Estimated by a model fitted to DFT

With ML-estimated HSE06, we obtain for Sn on Al's site next to interstitial Mn in wurtzite AlN (remark: shallow levels aren't counted) a distance of the +1/0 level below the conduction band of 1.48 eV. With surrogate HSE06, we obtain for C on O's site next to K on Hf's site in monoclinic HfO2 (remark: shallow levels aren't counted) a charge transition level (-2/-3) below the conduction band minimum of 1.79 eV. Calculations on the nearest-neighbour configuration of the Ga interstitial and Li occupying one Ga site in β-Ga2O3 with ML-HSE06 (remark: shallow levels aren't counted) yield a depth of the +2/+1 level below the CBM of 3.46 eV. With ML-estimated HSE06, we obtain for a complex of one Cr atom in an interstitial position and the W_B substitutional defect at nearest-neighbour separation in BN (space group F-43m) (remark: shallow levels aren't counted) a transition level below conduction band (+4/+3) of 4.91 eV. Calculations on the Nb_Zr-Fe_i pair in monoclinic ZrO2 with ML-predicted HSE06 (remark: shallow levels aren't counted) yield a charge transition level (+2/+1) below the conduction band minimum of 1.86 eV. Calculations on the Fe_i defect as a nearest neighbour of Mg on the Ti sublattice in anatase TiO2 with ML-estimated HSE06 (remark: shallow levels aren't counted) yield a transition level below conduction band (+1/0) of 1.68 eV. Calculations on Al on Mo's site next to interstitial N in 2H-MoS2 with surrogate HSE06 (remark: shallow levels aren't counted) yield a -1/-2 level below the conduction band minimum of 0.66 eV. Calculations on Sb substituting for Ge paired with Cl at an interstitial site at nearest-neighbour distance in diamond-cubic Ge (space group Fd-3m) with surrogate HSE06 (remark: shallow levels aren't counted) yield a depth of the +2/+1 level below the CBM of 0.42 eV. With ML-HSE06, we obtain for a complex of a single Cr interstitial and B at a site normally held by Zn at nearest-neighbour separation in wurtzite ZnO (space group P63mc) (remark: shallow levels aren't counted) a transition level below conduction band (+2/+1) of 0.79 eV. With estimated HSE06, we obtain for one Cu atom in an interstitial position with an empty Si lattice site as its nearest neighbour in alpha-quartz SiO2 (space group P3221) (remark: shallow levels aren't counted) a charge transition level (+1/0) below the conduction band minimum of 5.21 eV. With ML-estimated HSE06, we obtain for interstitial Cr next to interstitial O in zinc-blende InP (space group F-43m) (remark: shallow levels aren't counted) a transition level below conduction band (+1/0) of 0.27 eV. Calculations on Zn on the In sublattice and the V_In defect on neighbouring sites in bixbyite In2O3 with ML-predicted HSE06 (remark: shallow levels aren't counted) yield a transition level below conduction band (+1/0) of 1.57 eV. Calculations on a single Cu interstitial next to substitutional Cl on the Se site in zinc-blende ZnSe with ML-predicted HSE06 (remark: shallow levels aren't counted) yield a transition level below conduction band (+2/0) of 0.62 eV. Calculations on the nearest-neighbour pair of a single Be atom replacing Hf and La at a site normally held by Zr in HfZrO4 (space group Pc) (an ordered alloy) with ML-predicted HSE06 (remark: shallow levels aren't counted) yield a charge transition level (-1/-3) below the conduction band minimum of 3.72 eV. With ML-HSE06, we obtain for the Mo_La substitutional defect and one Sb atom in place of a host La atom on neighbouring sites in hexagonal La2O3 (remark: shallow levels aren't counted) a charge transition level (0/-2) below the conduction band minimum of 1.22 eV. Calculations on one Zn atom in place of a host W atom immediately neighbouring F at an interstitial site in 2H-WSe2 with surrogate HSE06 (remark: shallow levels aren't counted) yield a CBM-referenced depth of ε(-1/-2) of 0.61 eV. With ML-estimated HSE06, we obtain for the Li-on-Ga substitution and a single Si atom replacing Sb on neighbouring sites in zinc-blende GaSb (remark: shallow levels aren't counted) a ε(-1/-2) measured down from the conduction band edge of 0.62 eV. Calculations on substitutional La on the Ga sublattice paired with Li substituting for Ga in zinc-blende GaP with ML-estimated HSE06 (remark: shallow levels aren't counted) yield a E_C − ε(-1/-2) of 1.56 eV. With surrogate HSE06, we obtain for La on the Ge sublattice and a single Hf atom replacing Ge side by side in hexagonal GeO2 (remark: shallow levels aren't counted) a 0/-1 thermodynamic level below the CBM of 3.29 eV. Calculations on a complex of the P-on-Ge substitution and Mn at an interstitial site at nearest-neighbour separation in zinc-blende SiGe (space group F-43m) (an ordered alloy) with ML-estimated HSE06 (remark: shallow levels aren't counted) yield a distance of the +2/+1 level below the conduction band of 0.69 eV. Calculations on one Na atom in an interstitial position directly beside Mn at an interstitial site in C (space group Fd-3m) with estimated HSE06 (remark: shallow levels aren't counted) yield a CBM-referenced depth of ε(+1/0) of 1.55 eV. With estimated HSE06, we obtain for C on O's site next to interstitial K in θ-Al2O3 (remark: shallow levels aren't counted) a charge transition level (+3/+1) below the conduction band minimum of 4.82 eV. With estimated HSE06, we obtain for one Be atom in place of a host In atom with substitutional Sn on the In site as its nearest neighbour in InGaZnO4 (space group P2/m) (an ordered alloy) (remark: shallow levels aren't counted) a E_C − ε(+2/+1) of 2.89 eV. With estimated HSE06, we obtain for Cd on Ga's site next to F on As's site in zinc-blende GaAs (space group F-43m) (remark: shallow levels aren't counted) a +1/-1 thermodynamic level below the CBM of 0.34 eV. Calculations on a nearest-neighbor pair of a Be interstitial and a Sr atom occupying a Ti site in tetragonal SrTiO3 with ML-HSE06 (remark: shallow levels aren't counted) yield a charge transition level (+3/+2) below the conduction band minimum of 2.92 eV. With surrogate HSE06, we obtain for substitutional Sc on the In sublattice paired with an In vacancy in CuAu-I ordered InGaAs2 (space group P-4m2) (an ordered alloy) (remark: shallow levels aren't counted) a charge transition level (0/-1) below the conduction band minimum of 0.52 eV. With ML-HSE06, we obtain for boron on the carbon site paired with bismuth substituting for silicon in 4H-SiC (remark: shallow levels aren't counted) a distance of the +1/0 level below the conduction band of 2.9 eV. Calculations on a complex of substitutional Al on the Mg sublattice and In in place of one Mg atom in rock-salt MgO with surrogate HSE06 (remark: shallow levels aren't counted) yield a depth of the +2/+1 level below the CBM of 0.91 eV. With ML-HSE06, we obtain for Hf on Zn's site next to interstitial Cu in ZnTe (space group F-43m) (remark: shallow levels aren't counted) a +3/+1 thermodynamic level below the CBM of 1.23 eV.